Machine-learning estimates, not calculations

rhombohedral antimony triiodide (0001)/orthorhombic Cu2CdSiS4(010) interface by surrogate r2SCAN+rVV10 -> work of separation 0.2 J/m²
tetragonal V3B2(110)/tetragonal tungsten disilicide (110) interface by surrogate r2SCAN+rVV10 -> work of separation 4.9 J/m²
cubic LaNi2(111)/trigonal titanium disulfide (0001) interface by surrogate r2SCAN+rVV10 (remark: this method failed a lab check: work of separation) -> work of separation 1.7 J/m²
P63/mmc Li3P(10-10) on P63/mmc SrCuAs(0001) by surrogate r2SCAN+rVV10 -> work of separation 1.4 J/m²
hexagonal yttrium diboride (10-10)/tetragonal barium titanate (210) interface by surrogate r2SCAN+rVV10 (remark: this method failed a lab check: work of separation) -> work of separation 3.1 J/m²
Pbca ZnAs(100) on Pnma MoO3(100) by surrogate r2SCAN+rVV10 -> work of separation 0.5 J/m²
Cmcm VB(010) on Fm-3m CoSi2(110) by surrogate r2SCAN+rVV10 -> work of separation 4.6 J/m²
Im-3m Ir3Ge7(110) on Pm-3m Sc3InN(110) by surrogate r2SCAN+rVV10 -> work of separation 2.9 J/m²
cubic TiRu(111)/tetragonal lead titanate (100) interface by surrogate r2SCAN+rVV10 (remark: this method failed a lab check: work of separation) -> work of separation 2.7 J/m²
orthorhombic Cu3Al(001)/rhombohedral Sb2TeSe2(0001) interface by surrogate r2SCAN+rVV10 (remark: this method failed a lab check: work of separation) -> work of separation 0.8 J/m²
Al(001) on ZrO2(101) (tetragonal zirconia structure) by surrogate r2SCAN+rVV10 (remark: this method failed a lab check: a work of adhesion's change between two substrates) -> work of separation 0.9 J/m²
cubic lanthanum bismuthide (100)/hexagonal Mo2GaC(10-12) interface by surrogate r2SCAN+rVV10 -> work of separation 1.9 J/m²
hexagonal niobium diselenide (0001)/cubic Na3OCl(100) interface by surrogate r2SCAN+rVV10 (remark: this method failed a lab check: work of separation) -> work of separation 0.6 J/m²
cubic TiPtGe(100)/cubic barium zirconate (100) interface by surrogate r2SCAN+rVV10 -> work of separation 1.5 J/m²
rhombohedral Bi4Se3(0001)/cubic YPt2(111) interface by surrogate r2SCAN+rVV10 -> work of separation 2.5 J/m²
Fd-3m LaRh2(110) on R-3 ZnPtF6(01-12) by surrogate r2SCAN+rVV10 (remark: this method failed a lab check: work of separation) -> work of separation 4.3 J/m²